Estimates, from a fitted model

Columns: ML-estimated Young modulus [GPa]; ML-estimated Debye characteristic temperature [K]; ML-estimated enthalpy of formation [eV/atom]; ML-estimated thermal conductivity k [W/(m K)]; ML-estimated bulk modulus [GPa]
RbP3O8, 48.1, 353, -2.44, 2.19, 30.4
Nb1.42Co1.58, 246, 394, -0.19, 10.5, 225
Y2MgSn2, 103, 297, -0.74, 13.0, 63
cubic TiMnBi (F-43m), 91, 234, -0.18, 4.61, 74
ZnCo, 161, 401, -0.11, 43.7, 147
monoclinic Er0.667Yb0.667Lu0.667Si2O6.98Se0.02 (C2/m), 192, 475, -3.53, 4.38, 154
YPt4Sb12, 98, 220, -0.50, 1.97, 101
Ti2V8AsC9, 375, 759, -0.62, 12.6, 230
hexagonal Nb3AlC2 (P63/mmc), 322, 590, -0.63, 16.2, 211
Mg7V6, 93, 407, 0.10, 23.4, 71
Sc0.25Yb0.75Al3C3, 263, 631, -0.49, 8.2, 155
Li4Nb6SiN, 169, 405, -0.36, 17.3, 129
Co7Si6, 282, 597, -0.47, 5.8, 203
Ti2Ca3W4N, 128, 264, -0.19, 10.8, 110
Ti0.7522Ge0.1328Cr0.112O0.0018, 164, 367, -0.30, 5.5, 124
Ta0.69Fe0.31, 248, 308, -0.09, 16.7, 222